Lu3Pt/a-ZrO2 interface by ML-r2SCAN (remark: a learned potential made the glass) -> unrelaxed W_sep 4.44 J/m²
Mo/a-ZrO2 interface by ML-r2SCAN (remark: a learned potential made the glass) -> unrelaxed W_sep 2.84 J/m²